Surrogate-model predictions

ML-predicted HSE06 run on 4H-carborundum, complex of a F interstitial defect and a Zr atom occupying a C lattice site (remark: shallow levels aren't counted) finished: transition level above valence band (+3/+2) = 0.4 eV
estimated HSE06 run on BN in F-43m, Ca on B's site next to Nb on B's site (remark: shallow levels aren't counted) finished: transition level above valence band (+1/0) = 3.48 eV
ML-estimated HSE06 run on elemental silicon, complex of a Na interstitial defect and a Mn interstitial defect (remark: shallow levels aren't counted) finished: transition level above valence band (+2/+1) = 0.65 eV
estimated HSE06 run on quartz (silicon(IV) oxide) in P3221, no. 154, complex of a F atom occupying an O lattice site and an As atom occupying an O lattice site (remark: shallow levels aren't counted) finished: transition level above valence band (+1/0) = 2.19 eV
ML-HSE06 run on β-gallium sesquioxide, complex of a N interstitial defect and a Ca atom occupying a Ga lattice site (remark: shallow levels aren't counted) finished: transition level above valence band (+1/0) = 1.78 eV
ML-estimated HSE06 run on zinc-blende GaAs in F-43m, Ba on Ga's site next to F on As's site (remark: shallow levels aren't counted) finished: transition level above valence band (+1/-1) = 0.94 eV
estimated HSE06 run on m-zirconium(IV) oxide, complex of a Fe interstitial defect and a C interstitial defect (remark: shallow levels aren't counted) finished: transition level above valence band (0/-1) = 3.52 eV
ML-predicted HSE06 run on alpha-aluminum(III) oxide in R-3c, no. 167, complex of a Re atom occupying an Al lattice site and a K atom occupying an Al lattice site (remark: shallow levels aren't counted) finished: transition level above valence band (0/-1) = 3.82 eV
estimated HSE06 run on monoclinic HfO2 in P21/c, Lu on Hf's site next to Mg on Hf's site (remark: shallow levels aren't counted) finished: transition level above valence band (0/-1) = 0.94 eV